# Neural-network predictions for materials that may not exist (not first-principles results)

Task: estimate the ML model of the study of adsorption in HSE06 (starting from r2SCAN+rVV10's structures) result for the (010) surface of RhAsS (Pbca, orthorhombic).
Answer: adsorption energy E_ads of O at the HSE06 level 1.88 eV